Neural-network predictions for possibly hypothetical materials.

ML-r²SCAN predicts that tetragonal Ba2ScZn3Sn4 [P-4m2] has a G-modulus of 28.0 GPa.
ML-r2SCAN+D3 gives amorphous P84S16 (remark: a learned potential made the glass) an energy of formation of -0.13 eV atom⁻¹.
ML-HSE06 with spin–orbit coupling gives In0.5Ga0.5P/In0.5625Ga0.4375As0.3125P0.6875 on InP(001) (remark: this method failed a lab check) a CBM of In0.5625Ga0.4375As0.3125P0.6875 relative to In0.5Ga0.5P of -0.19 eV.
ML-r²SCAN gives monoclinic Ba2Cd3In [Cm] an intrinsic resistivity at 300 K of 82 uOhm cm.
ML-r²SCAN gives the GaN(0001)–ScNi2 interface an interfacial energy σ of 0.29 J m-2.
ML-r²SCAN gives the (0001) trigonal SrGeTeO6 surface [P312] an E_vac − E_VBM of 4.54 eV.
ML-r²SCAN predicts that the (11-20) surface of La9Sc3Ni4Pd8 [P63mc] has a surface energy of 1.03 J m-2.
ML-r2SCAN+rVV10 predicts that Fe(110)/B-terminated NbB2(0001) (remark: this method failed a lab check) has a work of separation W_sep of 4.89 J m-2.
ML-r2SCAN+rVV10 with HSE06 band edges gives RuIn3(101)/AlTaO4(010) a VBM of RuIn3 relative to AlTaO4 of 3.64 eV.
ML-r2SCAN+rVV10 predicts that PtSb(10-10) covered by Co2MnSi(110), lattice match 3 (remark: this method failed a lab check) has a work of separation W_sep of 2.17 J m-2.
ML-r2SCAN with HSE06's shift gives amorphous Zr0.51Si0.39Ge0.1O2 (remark: a learned potential made the glass; this method failed a lab check) a predicted Tauc bandgap E_g of 5.51 eV.
ML-r2SCAN+rVV10 gives cubic NaSrP [F-43m] (at 300 K) an isotope-pure lattice thermal conductivity (LTC) of 5.7 W/(m K).